# Neural-network predictions (not first-principles results)

amorphous Si78Nb14B8 oxynitride with 58% N
functional: ML-r2SCAN+rVV10
remark: a learned potential made the glass
Young's modulus: 155 GPa

amorphous Al52La48 oxide
functional: ML-r2SCAN+rVV10
remark: a learned potential made the glass
Young's modulus: 95 GPa